## GaOTi3 (Pnma)
ML-r²SCAN results
estimated band gap: 0.00 eV